PbMgMnSe₃ in P2₁/m, monoclinic was studied in ML-r²SCAN and HSE06, where its static relative permittivity equals 28.2.
CaIn2TiO6 in R3 was studied in ML-DFT (r2SCAN), where its mean linear CTE at room temperature equals 7.3 10⁻⁶/K.